To the reader: each result here is what a machine-learned model estimates the named functional would give, not a calculation or measurement. Some random noise has been added.

The ML-predicted HSE06 prediction for the association energy for neutral pair from neutral constituents (energy released on pairing) of S on O's site next to Se on O's site in alpha-quartz GeO2 (P3121) is -0.6 eV.
Based on ML-predicted HSE06, the binding energy (cost of moving the two defects far apart, all species neutral) for Ni substituting for W and the H_Se substitutional defect side by side in WSe2 monolayer is estimated at about 1.8 eV.
The ML-predicted HSE06 E_bind (neutral pair from neutral constituents, > 0 is attractive) for a Sn–C defect pair (Sn_Ga–Cᵢ) in wurtzite gallium nitride (P6₃mc) is 1.49 eV.
ML-predicted HSE06 binding energy (separated minus paired, all defects neutral) for the P-on-S substitution immediately neighbouring Nb on the W sublattice in WS2 monolayer: about 0.3 eV.
For the B_i–Sb_O center in C-type Sc2O3, the E_bind (neutral pair from neutral constituents, positive means attraction) at the ML-predicted HSE06 level of theory is 3.20 eV.
With ML-predicted HSE06, the binding energy (energy released when two neutral defects form a neutral pair) for the nearest-neighbour pair of substitutional Sn on the W site and an added W atom on top of the layer in WS2 monolayer is about 5.44 eV.
